Machine-learning estimates for known or invented materials (not first-principles results)

InGa7Sb8 (space group F-43m), at 300 K by ML-r2SCAN+rVV10 => lattice thermal diffusivity 15.6 mm²/s
Rb₂NaNpTe₄ (space group P2/m), at T = 300 K by ML-r2SCAN+rVV10 => lattice thermal diffusivity 1.08 mm²/s
Sr₂Li₃ZnFe₂MoO₁₁ (space group P2/m), at T = 300 K by ML-DFT-r2SCAN => lattice thermal diffusivity 0.88 mm²/s
Co3Bi4O6F6 (space group R3), at 300 K by ML-r2SCAN+U => lattice thermal diffusivity 0.62 mm²/s
ZnCo₂F₆ (space group P4₂/mnm), at T = 300 K by ML-r2SCAN+U => lattice thermal diffusivity 2.76 mm²/s
Rb₂NaYBiF₉ (space group P2₁/c), at T = 300 K by ML-DFT-r2SCAN => lattice thermal diffusivity 0.382 mm²/s
ZrAuF6 (space group P-1), at 300 K by ML-DFT-r2SCAN => lattice thermal diffusivity 0.72 mm²/s
LaP₃O₉·3H₂O (space group P6̄), at T = 300 K by ML-DFT-r2SCAN => lattice thermal diffusivity 0.74 mm²/s
sodalite-type Ca₄Al₆O₁₂Te, at T = 300 K by ML-DFT-r2SCAN => lattice thermal diffusivity 1.41 mm²/s
Sr₂CoTeO₆ (space group Fm3̄m), at T = 300 K by ML-DFT-r2SCAN => lattice thermal diffusivity 1.40 mm²/s
Sr₃Ga₂P₄ (space group Pnnm), at T = 300 K by ML-r2SCAN+rVV10 => lattice thermal diffusivity 2.39 mm²/s
Zn3Si5Ni2N10 (space group P1), at 300 K by ML-DFT-r2SCAN => lattice thermal diffusivity 9.4 mm²/s
CsAlGeO₄ (space group Pna2₁), at T = 300 K by ML-DFT-r2SCAN => lattice thermal diffusivity 0.78 mm²/s
Cs₃BiF₆ (space group P2₁/c), at T = 300 K by ML-DFT-r2SCAN => lattice thermal diffusivity 0.295 mm²/s
Cu₃TaSeS₃ (space group R3m), at T = 300 K by ML-DFT-r2SCAN => lattice thermal diffusivity 2.70 mm²/s
Cd₃Al₂Te₆ (space group R3), at T = 300 K by ML-r2SCAN+rVV10 => lattice thermal diffusivity 1.73 mm²/s
La₂HfO₅ (space group Pnma), at T = 300 K by ML-DFT-r2SCAN => lattice thermal diffusivity 1.60 mm²/s
Ca₂CdSb₂ (space group Pnma), at T = 300 K by ML-r2SCAN+rVV10 => lattice thermal diffusivity 0.55 mm²/s
CaCd2(PO4)2 (space group P-1), at 300 K by ML-DFT-r2SCAN => lattice thermal diffusivity 0.88 mm²/s
CuSc₂B₄O₁₀ (space group P2₁/c), at T = 300 K by ML-DFT-r2SCAN => lattice thermal diffusivity 2.83 mm²/s
sulvanite-type Cu₃TaTe₄, at T = 300 K by ML-r2SCAN+rVV10 => lattice thermal diffusivity 3.68 mm²/s
BaMgAuP (space group F4̄3m), at T = 300 K by ML-r2SCAN+rVV10 => lattice thermal diffusivity 0.73 mm²/s
Zn₃Se₂S (space group Immm), at T = 300 K by ML-DFT-r2SCAN => lattice thermal diffusivity 1.11 mm²/s
Bi₂CoZnO₆ (space group C2/c), at T = 300 K by ML-r2SCAN+U => lattice thermal diffusivity 0.89 mm²/s